Estimates for ideal, clean interfaces

ML-r²SCAN+rVV10 run on NiSi2(111)/Bi(01-12) interface finished: work of separation (WoS) = 1 J m⁻²
ML-r²SCAN+rVV10 run on Pm-3m TbHg(110) on P63/mmc VP(10-10) finished: work of separation (WoS) = 2.34 J m⁻²